Machine-learning estimates, not calculations

Formula  Functional  Remark  Work of separation [J/m²]
trigonal CaMg2Sb2 (0001) covered by antifluorite Rh2P (100)  ML-estimated r2SCAN+rVV10  this method failed a lab check: work of separation  2.42
tetragonal Zr2Ni (211) covered by body-centered cubic Nb (100)  ML-estimated r2SCAN+rVV10  -  3.77
tetragonal ScVO4 (100) covered by γ-Ni (110)  ML-estimated r2SCAN+rVV10  this method failed a lab check: work of separation  1.32
TiSi2 (010) (Cmcm) covered by tetragonal WSi2 (001)  ML-estimated r2SCAN+rVV10  -  3.54
rhombohedral B6As (01-12) covered by rhombohedral MgPSe3 (0001)  ML-estimated r2SCAN+rVV10  -  1.13
rhombohedral perovskite PrAlO3 (0001) covered by cubic HgF2 (111)  ML-estimated r2SCAN+rVV10  -  2
trigonal Pr2O2S (01-11) covered by orthorhombic Ru2Si (001)  ML-estimated r2SCAN+rVV10  this method failed a lab check: work of separation  1.43
rhombohedral LaAlO3 (11-20) covered by monoclinic Cu2GeS3 (010)  ML-estimated r2SCAN+rVV10  -  1.16
orthorhombic ZnCl2 (010) covered by cubic BaF2 (110)  ML-estimated r2SCAN+rVV10  -  0.62
body-centered cubic V (100) covered by hexagonal Ti2GaC (0001)  ML-estimated r2SCAN+rVV10  -  3.95
tetragonal WB (112) covered by tetragonal ZrH2 (101)  ML-estimated r2SCAN+rVV10  -  2.86
orthorhombic AgCu2PS4 (010) covered by tetragonal YSi2 (001)  ML-estimated r2SCAN+rVV10  this method failed a lab check: work of separation  0.78
palmierite-type Sr3V2O8 (0001) covered by trigonal Sc2C (0001)  ML-estimated r2SCAN+rVV10  this method failed a lab check: work of separation  1.21
hexagonal ZnO (11-20) covered by hexagonal NbB2 (11-20)  ML-estimated r2SCAN+rVV10  this method failed a lab check: work of separation  2.47
orthorhombic ZrGe2 (001) covered by cubic CoSi2 (110)  ML-estimated r2SCAN+rVV10  -  2.52
cubic TiN (100) covered by hexagonal PtSn (10-11)  ML-estimated r2SCAN+rVV10  -  2.04